Neural-network predictions for known or invented materials (not first-principles results)

When the (01-11) facet of tungsten beryllium carbide WBe2C2 in P-3m1 is calculated with ML-DFT-r2SCAN, the H2O adsorption energy using the regularized-restored SCAN (r²SCAN) functional is -0.85 eV.

When the (0001) surface of LuHfTiZn3 in P3m1 is calculated with ML-RPBE, the nitrogen adsorption energy calculated with the RPBE functional is -2.26 eV.

When the (10-10) facet of intermetallic ZrCu5 in P6/mmm is calculated with ML-DFT-r2SCAN, the OH adsorption energy using the regularized-restored SCAN (r²SCAN) functional is -2.29 eV.

We ran an ML model of the study of adsorption in HSE06 (starting from r2SCAN's structures) on the (101) facet of C10H22 in P-1 and found that its HSE06 adsorption energy of O is 2.43 eV.

When the (001) facet of intermetallic Pd4Co4Cd in I4/mmm is calculated with ML-DFT-r2SCAN, the E_ads(N) from r2SCAN is 1.17 eV.

When the (311) surface of MgPd2Pb in Fm-3m is calculated with an ML model of the study of adsorption in HSE06+D4 (starting from r2SCAN's structures), the ΔE_ads(CO) at the HSE06-D4 level is -1.08 eV.

When the (201) facet of AlC13Fe3Sc3V11 in Cmmm is calculated with ML-BEEF-vdW, on RPBE's structures, the E_ads(O) from BEEF-vdW is -1.63 eV.

When the (011) facet of ordered GaSn0.5Ge0.5 in P2_1/m is calculated with ML-BEEF-vdW, on RPBE's structures, the BEEF-vdW adsorption energy of CO is -0.18 eV.

When the (11-2) facet of intermetallic Sc5Pt2 in C2/c is calculated with ML-RPBE, the ΔE_ads(CO) at the RPBE level is -2.61 eV.

When the (121) facet of intermetallic TiGa4Tc2Mo4 in I4/m is calculated with ML-DFT-r2SCAN, the E_ads(S) from r2SCAN is -2.65 eV.

When the (101) facet of intermetallic FeCu4Au in C2/m is calculated with an ML model of the study of adsorption in HSE06+D4 (starting from r2SCAN+rVV10's structures), the ΔE_ads(CO) at the HSE06-D4 level is -1.44 eV.

When the (111) facet of intermetallic Fe5Rh7 in Cmmm is calculated with ML-DFT-r2SCAN, the E_ads(N) from r2SCAN is -0.63 eV.